Values estimated by a neural network for possibly hypothetical materials (not calculations):

We ran ML-r²SCAN+rVV10 on a TlI(010)/Ni3C(01-12) stack (remark: this method failed a lab check) and found that its W_sep is 1.6 J/m2.